Surrogate-model predictions

surrogate r2SCAN+rVV10 run on Fddd TiSi2(010) on top of R-3 In6WO12(0001) (remark: this method failed a lab check: work of separation) finished: W_sep = 1.51 J/m^2
surrogate r2SCAN+rVV10 run on P63/mmc Nb2GaC(10-10) on top of Pm-3m Na3OCl(110) (remark: this method failed a lab check: work of separation) finished: W_sep = 0.7 J/m^2
surrogate r2SCAN+rVV10 run on I-4 Cu2ZnSnS4(001) on top of Pm-3m PbTiO3(100) finished: W_sep = 1.19 J/m^2
surrogate r2SCAN+rVV10 run on P63/mmc Pt2B(0001) on top of R-3m Sb2Te3(0001) (remark: this method failed a lab check: work of separation) finished: W_sep = 1.18 J/m^2